In place of calculations or measurements, all entries below give a machine-learned model's estimate of what the named method would yield. Some random noise has been added.

Going by ML-estimated HSE06, the interstitial-to-cluster binding energy for an extra Zr atom between lattice sites added to a cluster of three Bi substituted next to a vacancy in Si (Fd-3m) (remark: all defects neutral) should be 1.62 eV.
As for the 1NN complex of the Ta_i defect with one Ti atom in an interstitial position in zinc-blende CdTe, the binding energy (separated minus paired, all defects neutral) with ML-estimated HSE06 comes out at 2.5 eV.
Note on the complex formed when Au at an interstitial site joins a vacancy with one Se on neighbouring lattice sites in silicon (remark: all defects neutral): interstitial trapping energy with ML-estimated HSE06 is 5.1 eV.
The ML-estimated r2SCAN result for the bulk-to-interface transfer energy (dopant energy at the best interface site minus that in the semiconductor) of B at an interstitial site sitting between the amorphous ScTaO4 film and the SiGe(001) surface (remark: an idealized interface; a learned potential made the glass) is -2.43 eV.
Going by ML-estimated r2SCAN, the relaxed work of separation (impurity left on the energetically preferred surface) for WC-ended ζ-Fe2N-type W2C(110) coated with Pd(111), with Cl at 0.41 monolayer coverage at the boundary (remark: not checked against measurements) should be 0.1 J/m².
Estimated total binding energy (energy released on assembling the neutral cluster from isolated neutral defects) for the Te3V cluster in germanium (ML-estimated HSE06): 7.0 eV.
Evaluating the binding energy for a single C interstitial immediately neighbouring B at an interstitial site in Ge (remark: all defects neutral) with ML-estimated HSE06 gives about 2.90 eV.
Estimated binding energy (separated minus paired, all defects neutral) for Re at a site normally held by Ge and Al on a host lattice site in adjacent positions in the Ge (Fd-3m) lattice (ML-estimated HSE06): 0.1 eV.
ML-estimated HSE06 | the Cl adatom with S occupying one Se site as its nearest neighbour in monolayer MoSe2 (remark: all defects neutral) | binding energy | 0.4 eV
This section concerns O-ended PdCoO2(0001) (delafossite structure) coated with Fe(110), with an amount of Cl equivalent to 0.17 ML at the boundary (remark: not checked against measurements), whose relaxed work of separation (cost per unit area of detaching the film, with the impurity on the more favourable face) in ML-estimated r2SCAN is 1.2 J/m2.
Based on ML-estimated HSE06, the sequential binding energy (energy with which the preformed neutral cluster holds one further neutral interstitial) for the Mn_i defect attached to a single Be3V defect in silicon is estimated at 2.3 eV.
In the ML-estimated r2SCAN description of the S interstitial at the interface of Ge(111) with an overlayer of PdGe (remark: an idealized interface), the best-site segregation energy (interface minus semiconductor interior) is about -3.1 eV.
Here the neutral complex binding energy for O on the Ge sublattice immediately neighbouring one Cr atom in place of a host Ge atom in SiGe (F-43m) is given by ML-estimated HSE06 as 0.86 eV.
In the ML-estimated r2SCAN description of the Mg_Ge substitutional defect at the boundary between Ge(110) and a film of Co (remark: an idealized interface), the interface segregation energy is -2.40 eV.
The short answer is that the ML-estimated r2SCAN+rVV10 relaxed film-substrate work of separation for the interface between Sn(100) and SiC(11-20) (4H structure) containing O at 1.00 monolayer coverage (remark: this method failed its lab check) is 2.50 J/m².
Entry for As on the Si sublattice at the interface between HfH2 and Si(111) (remark: an idealized interface): ML-estimated r2SCAN bulk-to-interface segregation energy = about -1.0 eV.
Property: relaxed separation work; system: SnO2(110) (rutile structure) coated with Cu(001), with 7.0e14 atoms/cm² of Ti at the boundary (remark: this method failed a lab check: a work of adhesion's change between two substrates); ML-estimated r2SCAN+rVV10 value: 1.4 J/m².
